Output of a DFT surrogate:

With ML-DFT-r2SCAN, we obtain for a (213̄0)-oriented TiN surface [#194] a work function of 3.3 eV.
With ML-r2SCAN with HSE06 band edges, we obtain for N_O in bodieite (Bi₂SO₁₀Te₂) (remark: further charges may be stable) a transition level above valence band (0/-1) of 1.6 eV.
Calculations on the ScNiSi/InGaAs₂ (001) metal-semiconductor junction with ML-r2SCAN with HSE06 band edges (remark: this method failed a lab check) yield an electron barrier of -0.2 eV.
Calculations on Se migration by the interstitial mechanism in La2AsSe [P63/mmc] (path: the easiest) with ML-r2SCAN on a learned potential's paths yield a migration barrier of 0.8 eV.
With ML-r2SCAN+rVV10, we obtain for Rh₂Se₃ [#60] (remark: without LO-TO splitting) a highest zone-center phonon of 279 cm⁻¹.
With ML-r2SCAN+rVV10, we obtain for amorphous 71.3HfO₂–10.3Al₂O₃–13.8ZrO₂–4.6Nb₂O₅ (mol%) (remark: a learned potential made the glass) a density of 7.7 g/cm³.
Calculations on dilute-limit Cr incorporation in alpha-Al with ML-DFT-r2SCAN yield a heat of solution from its element of -0.4 eV.
With ML-DFT-r2SCAN, we obtain for the PdCoO₂/BAs (001) metal-semiconductor junction an interface energy of -2.3 J/m².
With ML-r2SCAN+rVV10, we obtain for amorphous C₉₅H₅ (ρ = 3.455 g/cm³) (remark: a learned potential made the glass) a formation energy of 0.6 eV/atom.
Calculations on Mo (110) on top of YB₂ (101̄1) with ML-r2SCAN+rVV10 (remark: this method failed a lab check) yield a work of separation of 3.6 J/m².
With ML-r2SCAN+rVV10, we obtain for a (0001)-oriented RaSb₂O₆ surface [#162] an ionization energy of 4.6 eV.
With ML-DFT-HSE06, we obtain for ErPrW2O9 [Pnma] (remark: 4f levels left out) a predicted band gap of 4.6 eV.
With ML-r2SCAN+rVV10, we obtain for Ba6Tl5Hg4Ge8Sb [P-3m1] a formation energy of -0.5 eV per atom.
Calculations on a (0 0 1)-oriented PrPO₄ surface [#141] (from the bulk band edges) with ML-DFT-HSE06 (remark: 4f levels left out) yield an ionization energy of 8.4 eV.
With ML-DFT-HSE06, we obtain for Cu₈Mn₉Mg₃Se₈S₁₂ [#12] a predicted band gap of 0.0 eV.
Calculations on a (0001)-oriented Hf₉C₆Sb₄ surface [#164] with ML-DFT-PBEsol yield a work function of 4.7 eV.
Calculations on Vac_N in Ca₂OCN₂ [#166] with ML-DFT-HSE06 (remark: further charges may be stable) yield a transition level above valence band (+1/0) of 4.2 eV.
Calculations on Bi₃SnAl₂K [#160] with ML-r2SCANh yield a static dielectric constant of 17.
With ML-DFT-r2SCAN, we obtain for a (1 0 0)-oriented CuRbGeSe₃ surface [#70] a surface energy of 0.1 J/m².
With ML-revTPSS, we obtain for Pt4Zn3Ga [I4/mmm] a formation energy of -0.6 eV per atom.
Calculations on Ag₃Sc₈Mg₂ [#21] with ML-DFT-r2SCAN yield a formation energy of -0.1 eV per atom.
With an ML model of a dielectric-dependent hybrid with spin–orbit coupling, we obtain for the interface of La₀.₅Y₀.₅AlO₃ with LaSc₀.₅Lu₀.₅O₃, pseudomorphic on LaAlO₃(001) (remark: this method failed a lab check) a hole barrier from the first layer into the second of -0.6 eV.
With ML-DFT-HSE06, we obtain for Ge2SiSe6 [I-42d] a shear modulus of 16 GPa.
With ML-r2SCAN+rVV10, we obtain for amorphous Si₂₇Ge₁₁Te₃₄Se₂₈ (remark: a learned potential made the glass) a density of 4.1 g/cm³.